Estimates, from a fitted model

For each compound: ML-estimated bulk modulus [GPa]; ML-estimated thermal conductivity k [W/(m K)]; ML-estimated formation enthalpy [eV atom⁻¹]; ML-estimated characteristic Debye temperature [K]
Ge0.5Sn0.5O2 = 220 36.9 -1.96 614
Cs3P = 14 0.492 -0.39 108
CaAl2H8 = 30 5.00 -0.22 532
Ca0.41Fe0.59O (Fm-3m) = 110 3.63 -2.23 441
Fe2Al10Dy (Cmcm) = 110 6.7 -0.32 506
Zr2RbK4F13 = 27 1.17 -3.62 275
Hf4N3 = 240 17.2 -1.70 411
aluminum monoxide = 130 22.5 -2.82 656
Fe1.59Mn0.41SiO4 = 140 2.55 -2.28 514
ZrMn2Se6 = 39 3.31 -0.89 222
Zr4TbCaN7 = 180 3.47 -1.81 550
Rb4Zn3GeS7 = 29 0.96 -1.18 229
InZr2N = 160 21.0 -1.20 403
Li0.9Rb0.1Br = 23 1.06 -1.85 229
SnCr2Al = 100 4.92 -0.07 343
Pt3La4O10 (P21/c) = 160 2.90 -2.49 328